# Learned estimates of DFT results for materials that may not exist (not first-principles results)

ML-r2SCAN, quasi-harmonic to first order gives ThPt₁₂ [R3̄m] a r2SCAN-calculated average linear thermal expansivity at T = 300 K of 9 ppm/K. ML-DFT (r2SCAN) gives CdGe₂O₅ [Pbam] an orientation-averaged linear expansion coefficient α(300 K) of 7 ppm/K. ML-r2SCAN, quasi-harmonic to first order gives RhTa [Pnma] a r2SCAN-calculated average linear thermal expansivity at T = 300 K of 7 ppm/K. ML-r2SCAN, quasi-harmonic to first order gives Sc4Ir2Ni [R-3m] a r2SCAN-calculated average linear thermal expansivity at T = 300 K of 9 ppm/K. ML-r2SCAN, quasi-harmonic to first order predicts that Be₇B₂C₃ [P6₃mc] has a r2SCAN-calculated average linear thermal expansivity at T = 300 K of 7 ppm/K. ML-r2SCAN, quasi-harmonic to first order predicts that NbV2Ga3O12 [P-1] has a r2SCAN-calculated average linear thermal expansivity at T = 300 K of 6 ppm/K. ML-r2SCAN+U predicts that W₄P₂O₉ [P3̄c1] has an orientation-averaged linear expansion coefficient α(300 K) of 4 ppm/K. ML-r2SCAN, quasi-harmonic to first order gives Zr4Bi3 [Pmma] a r2SCAN-calculated average linear thermal expansivity at T = 300 K of 11 ppm/K.